Machine-learning estimates, not calculations

According to ML-estimated DFT-HSE06, Sr on Ce's site next to interstitial vanadium (V, which isn't a vacancy) in ceria (CeO2) [Fm-3m] (remark: shallow levels aren't counted) has an ε(2+/+) − E_v of 1.61 eV. At the ML-DFT-HSE06 level, a pair made of silicon at the zinc position and yttrium at the zinc position (Si_Zn–Y_Zn) in wurtzite zinc(II) oxide [#186] shows a pair binding energy (neutral defects, > 0 is attractive) of -0.87 eV. At the ML-estimated DFT-HSE06 level, a pair made of boron at the gallium position and manganese at the gallium position (B_Ga–Mn_Ga) in monoclinic gallia (remark: shallow levels aren't counted) shows an ε(2+/+) − E_v of 0.68 eV. According to ML-estimated DFT-HSE06, a pair made of carbon at the zirconium position and nitrogen at the oxygen position (C_Zr–N_O) in hafnium zirconate [#7] (alloy with ordered site occupancy) (remark: shallow levels aren't counted) has an ε(3-/5-) − E_v of 5.24 eV. At the ML-predicted DFT-r2SCAN level, Taᵢ migration in cuprite dicopper oxide (q = +3) shows a migration barrier of 0.84 eV. At the ML-DFT-HSE06 level, Li on Al's site next to interstitial C in alpha-Al2O3 [R-3c] shows a pair binding energy (Li_Al²⁻ + Cᵢ⁰ → (Li_Al-Cᵢ)²⁻, > 0 is attractive) of 0.61 eV. At the ML-DFT-HSE06 level, a pair made of aluminum at the tungsten position and magnesium at the tungsten position (Al_W–Mg_W) in 2H-tungsten disulphide [#194] shows a pair binding energy (neutral defects, > 0 is attractive) of 0.79 eV. According to ML-DFT-HSE06, a pair made of iron at an interstitial site and oxygen at an interstitial site (Feᵢ–Oᵢ) in diamond-cubic germanium (remark: shallow levels aren't counted) has an E_c − ε(+/0) of 0.26 eV. According to ML-predicted DFT-HSE06, a pair made of a gallium vacancy defect and beryllium at an interstitial site (Vac_Ga–Beᵢ) in wurtzite gallium(III) nitride [#186] (remark: shallow levels aren't counted) has an ε(+/0) − E_v of 0.61 eV. According to ML-estimated DFT-HSE06, a pair made of carbon at the gallium position and hydrogen at an interstitial site (C_Ga–Hᵢ) in zincblende gallium(III) phosphide [#216] has a pair binding energy (neutral defects, > 0 is attractive) of 2.97 eV. At the ML-DFT-HSE06 level, a pair made of hydrogen at an interstitial site and vanadium at an interstitial site in molybdenite (molybdenum(IV) sulfide) [#194] (remark: shallow levels aren't counted) shows an E_c − ε(+/0) of 0.39 eV. At the ML-DFT-HSE06 level, a pair made of substitutional silver and substitutional chlorine (Ag_Si–Cl_Si) in c-elemental silicon shows a pair binding energy (Ag_Si⁻ + Cl_Si⁺ → (Ag_Si-Cl_Si)⁰, > 0 is attractive) of 2.92 eV.